Compound & Symmetry & Theory & Estimated E$_g$ [eV] \\
\hline
In$_2$Mo$_6$Se$_7$ (indium molybdenum selenide) & R3, #146 & ML-DD-r²SCANH with spin-orbit coupling & 0.7 \\
C11H10O4 & P-1 & ML-G0W0 with spin-orbit coupling & 4.7 \\
AgP$_2$Se$_6$V & P1, #1 & ML-HSE06 & 1.6 \\
HfSeS & R3m & ML-HSE06 & 1.4 \\
NbW2ReSe8 & Amm2 & ML-HSE06+D3 & 1.1 \\
B$_6$Ca$_9$Nb$_4$O$_{28}$ & R3c, #161 & ML-GW (G0W0@HSE06) & 6.3 \\
Na3LuSi2O7 & P63/mmc & ML-HSE06 & 5.0 \\
Zr$_3$NbC$_3$ (zirconium niobium carbide) & Cmcm, #63 & ML-HSE06 & 0.0 \\
P$_2$PdS$_3$Sc$_6$ & C2/m, #12 & ML-HSE06 with spin-orbit coupling & 0.0 \\
AgCo$_{21}$InLi$_7$Zn$_{28}$ & Pmmn, #59 & ML-HSE06 & 0.0 \\
NpO2(SO4) & P21/c & ML-HSE06 & 3.5 \\
ordered Ge$_{0.125}$Si$_{0.875}$C & P6$_3$mc, #186 & ML-HSE06 & 3.1 \\
ordered SiNiSe$_{0.4}$S$_{0.6}$ & P2$_1$3, #198 & ML-HSE06 & 0.4 \\
GeI$_8$In$_2$Li$_2$Zn & R3m, #160 & ML-HSE06 & 2.4 \\
Cs$_2$Na$_2$TiO$_4$ (cesium sodium titanium oxide) & P6$_3$mc, #186 & ML-HSE06 & 5.1 \\
Li$_2$GdCuH$_6$ (lithium gadolinium copper hydride) & C2/c, #15 & ML-HSE06 & 1.9 \\